These calculated values have been blurred a little, so none is exact.

The value we adopt for the approximate r2SCAN (Ansatz, on a learned potential's structure, mesh ang: 24, spin orbit: True) ΔE_seg per defect of the P-doped Ir Σ11(113) GB (tight substitutional site) is -1.30 eV.
Density functional theory with approximate DFT-r2SCAN puts the ΔE_seg per defect for Cu Σ11(113) with C_i at GB site 1, C_Cu at the loose site and S_Cu at the tight site (cell ×3) at about -0.53 eV.
Approximate DFT-r2SCAN puts the ΔE_seg per defect for the Ru (10-12) grain boundary with C at interstitial site 2 at about -0.64 eV.
For the W Σ3(112) GB with interstitial H (site 1) and substitutional Si (large-volume site) in a 3× supercell, approximate r2SCAN (Ansatz, on a learned potential's structure, grain ang: 15, mesh ang: 40, relaxed ang: 10) gives the ΔE_seg per defect as about -0.3 eV.
Estimated ΔE_seg per defect for configuration 2 of the (110) twist grain boundary (Σ = 3) of Cu with S inserted in cavity 3 and the tight lattice site left vacant (approximate r2SCAN (VASP, on a learned potential's structure, grain ang: 13, mesh ang: 42, relaxed ang: 8)): -0.42 eV.
Question: For a Σ19(331) grain boundary in Co with N at interstitial site 1 (2× supercell), what is the ΔE_seg per defect in approximate LDA (VASP, mesh ang: 32)? Answer: about 0.0 eV.
The ΔE_seg per defect that approximate DFT-r2SCAN assigns to the Ru (11-23) grain boundary with O at interstitial site 2 is -1.74 eV.
Approximate r2SCAN (Ansatz, relaxing) | a Σ3 twist (110) grain boundary in Mo with S for its tight atom | ΔE_seg per defect | about -0.6 eV
Approximate DFT-r2SCAN predicts the ΔE_seg per defect for the ruthenium (10-14) grain boundary interstitially co-doped with carbon (sites 1 and 3) and oxygen (site 2) to be -0.8 eV.
Approximate LDA (Quantum ESPRESSO, on a learned potential's structure, mesh ang: 32) | a Σ7(123) grain boundary in Mo with O for its tight atom, in a 2-fold cell | ΔE_seg per defect | about -2.15 eV
The approximate LDA (Quantum ESPRESSO, on a learned potential's structure) number for the ΔE_seg per defect of the Cu Σ5(310) grain boundary with S at interstitial site 1 is -0.7 eV.
The approximate HSE06 (Ansatz, on a learned potential's structure, mesh ang: 24) data give the ΔE_seg per defect for a Σ = 3 (112) boundary in tungsten with P_W at the site of large free volume as about -1.3 eV.
Approximate r2SCAN (Ansatz, relaxing) puts the ΔE_seg per defect for a Σ3 twist (110) grain boundary in Mo with O in hole 1 and O in hole 2 and O for its roomy atom at -2.63 eV.
The approximate r2SCAN (Ansatz, on a learned potential's structure, mesh ang: 32) data give the ΔE_seg per defect for a 2-fold supercell of the Σ11(113) copper grain boundary with sulfur in interstice 2 and oxygen replacing the host atom at the tight site as about -0.43 eV.
What does approximate r2SCAN (Ansatz, on a learned potential's structure, mesh ang: 32) give for the ΔE_seg per defect of the Ru (11-24) grain boundary with C at interstitial site 2? -1.6 eV.
For the ΔE_seg per defect of a 2-fold supercell of the Σ5(210) iridium grain boundary with phosphorus and boron co-segregated to interstitial sites 1 and 2 respectively, approximate r2SCAN (VASP, on a learned potential's structure, cutoff ev: 450, mesh ang: 32) yields -1.56 eV.
For the ΔE_seg per defect for the B-doped Mo Σ3(110) twist GB (interstitial sites 1 and 2 both occupied), the approximate DFT-r2SCAN value is -1.3 eV.
Within approximate r2SCAN (Ansatz, on a learned potential's structure, grain ang: 14, mesh ang: 32, relaxed ang: 10), the ΔE_seg per defect for a Σ5(210) grain boundary in Mo with O in hole 1 and S in hole 2 and its roomy atom taken out, in a 2-fold cell comes to about -2.4 eV.
